Learned estimates of DFT results for materials that may not exist (not simulated directly):

When fluorine on the oxygen site in monoclinic GeSi2O6 [C2/c] (growth conditions giving the lowest defect formation energy) is calculated with ML-r2SCAN with HSE06 band edges (remark: further charges may be stable), the formation energy with Fermi level in mid gap is 1.06 eV.
We ran ML-DFT-r2SCAN on the cubic MoZr3N6 (111) surface [Ia-3] and found that its surface energy is 1.07 J/m².
When amorphous Co62B30Ta8 is calculated with ML-DFT-r2SCAN (remark: a learned potential made the glass), the formation energy is -0.06 eV/atom.
We ran ML-r2SCAN+rVV10 on H10N18O11P61 glass (ρ = 2.493 g/cm³) (remark: a learned potential made the glass) and found that its formation energy is -0.42 eV/atom.
We ran ML-DD-r2SCANH with spin-orbit coupling on tetragonal ZnMg2Ge9S18 [P-42m] and found that its predicted band gap is 2.57 eV.
When Au3Zn on top of 3C-SiC (100) is calculated with ML-r2SCAN with HSE06 band edges (remark: this method failed a lab check), the electron barrier is 0.38 eV.
We ran ML-evGW0 on orthorhombic WZn3N4 [Pmn21] and found that its predicted band gap is 4.10 eV.
When Si0.8125Ge0.1875/Si0.375Ge0.625 on Si0.75Ge0.25(110) is calculated with ML-HSE06+SOC (remark: this method failed a lab check), the hole barrier from the first layer into the second is -0.45 eV.
We ran ML-r2SCAN+rVV10 on Cmcm GaI (001) with a P3121 BiPO4 (10-10) overlayer (remark: this method failed a lab check) and found that its work of separation is 0.35 J/m².
We ran ML-r2SCAN+rVV10 with HSE06 band edges on Mo (110)/KTaO3 (110) and found that its electron barrier is -0.31 eV.
When the P4/mmm Ca3BN3 (110)/R-3m Bi2Te2Se (0001) heterointerface is calculated with ML-r2SCAN+rVV10 with HSE06 band edges, the valence offset (film less substrate) is 0.92 eV.
When the rhombohedral Zn3AlSc2MgY8 (11-23) surface [R3m] is calculated with ML-DFT-r2SCAN, the surface energy is 1.20 J/m².
We ran ML-r2SCAN+rVV10 with HSE06 band edges on P21/m V2O5(001) on I41/amd TbPO4(100) (remark: 4f levels left out) and found that its valence offset (film less substrate) is -1.43 eV.
We ran ML-r2SCANh on HgSn(AlO3)2 [R-3] and found that its static dielectric constant is 11.5.
We ran ML-r2SCAN, quasi-harmonic to first order on cubic TlSc3O [Pm-3m] and found that its mean linear thermal expansion at 300 K by r2SCAN is 11.7 10⁻⁶/K.
We ran ML-DFT-r2SCAN on tetragonal In4Pt3PdSr2 [P-4m2] and found that its formation energy is -0.79 eV per atom.
When lithium on the calcium site in tetragonal ZnCaPF [P4/nmm] is calculated with ML-DD-RSH-CAM (remark: further charges may be stable), the transition level above valence band (0/-1) is 0.02 eV.
We ran ML-DFT-HSE06 on interstitial H in Cd4TeSeS2 [I-42m] (remark: further charges may be stable) and found that its transition level above valence band (+1/0) is 1.60 eV.
We ran ML-DFT-r2SCAN on a dilute V solute in In [I4/mmm] and found that its heat of solution from its element is 0.76 eV.
When the tetragonal ZnPdIrSc (103) surface [P-4] is calculated with ML-RPBE, the adsorption energy of H by RPBE is -0.65 eV.
When monoclinic IrMgP [P21/c] is calculated with ML-DFT-r2SCAN, the shear modulus is 60 GPa.
When trigonal Cu2ThAs2 [P-3m1] is calculated with ML-DFT-HSE06, the predicted band gap is 0.35 eV.
We ran ML-r2SCAN+U on NaFe5O8 [Cm] (at 300 K) and found that its isotopically pure lattice thermal conductivity is 4.7 W/(m K).
When Hf0.55Al0.32Si0.13O1.84 glass is calculated with ML-DFT-r2SCAN (remark: a learned potential made the glass), the static dielectric constant is 13.4.
We ran ML-HSE06+SOC on In0.875Al0.125P/In0.6875Al0.3125As on InAs(110) (remark: this method failed a lab check) and found that its hole barrier from the first layer into the second is -0.22 eV.
We ran ML-DFT-r2SCAN on non-crystalline Co63P25Si12 (remark: a learned potential made the glass; the modulus is about 15% above a fully relaxed glass's) and found that its Young's modulus is 182 GPa.
We ran ML-DFT-r2SCAN on tetragonal HfPt5Si [P4/mmm] and found that its phonon-limited resistivity at 300 K is 14.3 μΩ cm.
We ran ML-r2SCAN+U on rhombohedral Mn3Si2GeB6O18 [R-3] (remark: without LO-TO splitting) and found that its highest zone-center phonon is 1352 cm⁻¹.
We ran ML-HSE06+SOC on the GeSn (6.25% Sn)/SiGe (25% Ge) interface, coherently strained to (001)-oriented InP (remark: this method failed a lab check) and found that its electron barrier from the first layer into the second is -0.23 eV.
We ran ML-RPBE on the (01-14) surface of La3Y6Hf2P14Pd6 [P-3m1] and found that its adsorption energy of H by RPBE is -0.28 eV.
When the cubic In2FeO4 (100) surface [Fd-3m] is calculated with ML-r2SCAN+U, the ionization energy is 4.49 eV.
We ran ML-DFT-r2SCAN on tetragonal BiCaFr2H [P4/mmm] and found that its electron effective mass is 0.208 electron masses.